Task: estimate the ML-r2SCAN result for the Ti-Co-Pt compound Ti$_{2}$CoPt (I$\bar{4}$m2).
Answer: interband ε2 (0.5 eV) 57

Task: estimate the ML-HSE06 with spin–orbit coupling result for Si$_{1-x}$Ge$_{x}$ (x = 0.875)/ZnS$_{0.5}$Se$_{0.3125}$Te$_{0.1875}$ on InP(001).
Answer: estimated second layer's gap 1.86 eV

Task: estimate the ML-r2SCAN result for MgIn2TiO6 (R3).
Answer: highest longitudinal phonon frequency at gamma 715 cm-1

Task: estimate the ML-r2SCAN result for HfCa3Ag2 (P4mm).
Answer: absorption of a small sphere in water (400 to 700 nm) 37.9 μm²/μm³